| Crystal | Space group | Case | Theory | Remark | Result |
|---|---|---|---|---|---|
| Mg(0001) on CeO2(111) (fluorite structure) | - | - | ML-r²SCAN+rVV10 | this method failed a lab check | separation work 1.69 J/m2 |
| BaSc4Ge12 | Im-3 | Ge migration by the interstitial mechanism, path: the easiest | ML-r²SCAN on a learned potential's paths | - | barrier height for migration 0.31 eV |
| W(100) (Im-3m) on top of MgO(100) (Fm-3m), lattice match 2 | - | - | ML-r²SCAN+rVV10 | this method failed a lab check | ideal work of separation (W_sep) 1.28 J/m2 |
| Ca2SnF8 | #12 | - | ML-HSE06 | - | electronic contribution to the dielectric constant 2.07 |
| amorphous HfO2 with a crystalline Co3OsC4 metal gate | - | - | ML-r²SCAN | a learned potential made the glass; this method failed a lab check | Φ_m,eff 4.51 eV |
| SrAgAl | #57 | - | ML-r²SCAN | - | bulk elastic modulus 47.0 GPa |
| Ba7La2Zr2Nb2VO21 | #225 | - | ML-PBE0 | without LO-TO splitting | highest optical phonon frequency at Γ 832 1/cm |
| V(110)–MgWO4(−111) (wolframite structure) interface | - | - | ML-r²SCAN+rVV10 with HSE06 band edges | - | n-type Schottky barrier 0.72 eV |
| 4H-SiC with an amorphous P2Zr2O9 overlayer | - | - | ML-r²SCAN with hybrid band edges | a learned potential made the glass; this method failed a lab check | ΔE_c (insulator relative to the semiconductor) 2.02 eV |
| ScGeNbO6 | P-1 | - | ML-HSE06 with spin-orbit coupling where it matters, over all directions | - | effective mass of electrons 1.90 m_e |
| Ca2La4PdAu3 | #42 | neutral vacancy on the La sublattice (VLa), La-rich | ML-r²SCAN | - | defect formation enthalpy ΔH_f 1.59 eV |
| PbPd26O27 | #216 | (110) slab | ML-r²SCAN | - | E_surf 1.47 J/m2 |
| PbSnO3/YLu0.5Sc0.5O3 heterojunction on PbSnO3(001) | - | - | an ML model of a dielectric-dependent hybrid + spin-orbit coupling | this method failed a lab check | ΔE_v (first layer relative to the second layer) 0.36 eV |
| MoSi2(110)/MoSe2 monolayer contact | - | - | ML-r²SCAN+rVV10 with HSE06 band edges | this method failed a lab check | n-type Schottky barrier 0.55 eV |
| NaBaAlH6 | #14 | - | ML-r²SCAN | - | bulk elastic modulus 31.5 GPa |
| KSc2GeAs | #186 | - | ML-r²SCAN+rVV10 | - | estimated band gap 0.36 eV |
| Fe2Co4Pb9N18 | R-3c | at 300 K | ML-r²SCAN+U | - | isotope-pure lattice thermal conductivity (LTC) 5.6 W m⁻¹ K⁻¹ |
| Ba3SrMgHg3Se8 | #2 | (010) slab | ML-r²SCAN+rVV10 | - | E_surf 0.50 J/m2 |
| Zr4Zn2Fe3Pd4Rh4 | P4mm | - | ML-r²SCAN | - | modulus of rigidity (G) 57 GPa |
| MgAl2O4(100) (Fd-3m) on top of NbIr(101) (P4/mmm), lattice match 4 | - | - | ML-r²SCAN+rVV10 | this method failed a lab check | ideal work of separation (W_sep) 2.88 J/m2 |
| a-Ge29Si11Sb6Te35Se19 (at.%) | - | - | an ML model of a learned potential | - | ρ 4.78 g/cm^3 |
| V3Pd on ZnTe(001) | - | - | ML-r²SCAN | - | interface energy per unit area 1.04 J/m2 |
| W2B2C | #194 | - | ML-r²SCAN | - | heat of formation -0.23 eV atom⁻¹ |
| Immm Li2PdO2(011) on Imm2 SrSi6N8(100), fit 2 | - | - | ML-r²SCAN+rVV10 | this method failed a lab check | ideal work of separation (W_sep) 1.99 J/m2 |
| Y4RhSe2S | #10 | (011) slab | ML-r²SCAN | - | E_surf 0.93 J/m2 |
| a-(SiO2)0.877(Al2O3)0.07(HfO2)0.053 | - | - | ML-r²SCAN with HSE06's shift | a learned potential made the glass; this method failed a lab check | estimated Tauc gap 6.67 eV |
| CaS (calcium sulphide) | #225 | H in an interstitial position (H_i) | ML-r²SCAN with HSE06 band edges | further charges may be stable | transition level ε(0/+) measured from the VBM 2.20 eV |
| PrOBr(001) (P4/nmm)/RbNdS2(10-14) (R-3m) junction | - | - | ML-r²SCAN+rVV10 with HSE06 band edges | 4f levels left out | ΔE_v (film relative to the substrate) -2.22 eV |
| Sn12Ge2Se15S4 | #1 | - | ML-r²SCAN | - | bulk elastic modulus 20.0 GPa |
| Ra3Nb2O8 | #64 | (110) slab, from the bulk band edges | ML-HSE06 | - | valence band maximum below the vacuum level 6.00 eV |
| Sb2PS2 | #12 | vacancy on the Sb sublattice (VSb), in the growth that favours it most | ML-r²SCAN+rVV10 with HSE06 band edges | further charges may be stable | formation energy ΔE_f with the Fermi level at the center of the bandgap 1.09 eV |
| Ag2MgSnS4 | #82 | Zn-for-Sn substitution (ZnSn) | ML-r²SCAN with HSE06 band edges | further charges may be stable | transition level ε(-/0) measured from the VBM 0.63 eV |